Properties predicted by machine learning for real and hypothetical materials (not calculations)

With ML-r2SCAN+rVV10, we obtain for amorphous B2O3–MgO–Al2O3–SiO2 (42.3 mol% B2O3, 35.4 mol% MgO, 11.5 mol% Al2O3, 10.8 mol% SiO2) (remark: a learned potential made the glass) a formation energy relative to the pure elements of -2.77 eV per atom. With ML-r2SCAN+rVV10, we obtain for amorphous Nb42Si50H8 (at.%, density 2.381 g/cm³) (remark: a learned potential made the glass) a formation energy relative to the pure elements of -0.12 eV per atom. With ML-r2SCAN+rVV10, we obtain for amorphous Bi75H19C6 at 1.928 g/cm³ (remark: a learned potential made the glass) a formation energy relative to the pure elements of 0.07 eV per atom. With ML-r2SCAN+rVV10, we obtain for amorphous B42C58 (at.%, density 2.547 g/cm³) (remark: a learned potential made the glass) a formation energy relative to the pure elements of 0.43 eV per atom. With ML-r2SCAN+rVV10, we obtain for amorphous Zn64Sn27Si9 oxide (remark: a learned potential made the glass) a formation energy relative to the pure elements of -1.79 eV per atom. With ML-r2SCAN+rVV10, we obtain for amorphous SiO2–Al2O3 (99 mol% SiO2, 1 mol% Al2O3) (remark: a learned potential made the glass) a formation energy relative to the pure elements of -2.97 eV per atom. Calculations on amorphous Ta2O5–ZnO (60 mol% Ta2O5, 40 mol% ZnO) with ML-r2SCAN+rVV10 (remark: a learned potential made the glass) yield a formation energy relative to the pure elements of -2.80 eV per atom. Calculations on amorphous Pb53Si26Sn21 oxide with ML-r2SCAN+rVV10 (remark: a learned potential made the glass) yield a formation energy relative to the pure elements of -1.99 eV per atom. Calculations on amorphous S92Al8 oxide with ML-r2SCAN+rVV10 (remark: a learned potential made the glass) yield a formation energy relative to the pure elements of -1.77 eV per atom. With ML-r2SCAN+rVV10, we obtain for amorphous B63P19Al18 oxide (remark: a learned potential made the glass) a formation energy relative to the pure elements of -2.59 eV per atom. With ML-r2SCAN+rVV10, we obtain for amorphous C57La43 oxide (remark: a learned potential made the glass) a formation energy relative to the pure elements of -2.99 eV per atom. With ML-r2SCAN+rVV10, we obtain for amorphous In2O3-Ga2O3-ZnO (molar ratio 44.5:37.3:18.2) (remark: a learned potential made the glass) a formation energy relative to the pure elements of -1.86 eV per atom.